Surrogate-model predictions

[ML-estimated hybrid DFT (HSE06)] monoclinic hafnium oxide (space group P21/c), P-Ti pair (PO–TiHf): association energy (isolated defects minus complex) for EF = Ev + Eg/2 = 0.74 eV
[estimated DFT (r2SCAN)] calcium fluoride (CaF2) (space group Fm-3m), vacancy-mediated Sn diffusion on the Ca sublattice, fluorite-type, q=0: migration barrier = 2.39 eV
[ML-estimated hybrid DFT (HSE06)] 4H-silicon carbide, Re-Cr pair (Re_Si–Cr_i) (remark: shallow levels aren't counted): trap level Et − Ev (2+/+) = 0.9 eV
[ML-predicted DFT (r2SCAN)] indium oxide (In2O3) (space group Ia-3), interstitial C (C_i) diffusion, bixbyite, q=+4: migration barrier = 1.74 eV